# Properties predicted by machine learning for real and hypothetical materials (not first-principles results)

According to ML-r2SCAN meta-GGA, SrZnIn4O8 (space group R3m) has an estimated band-gap energy of 1.36 eV.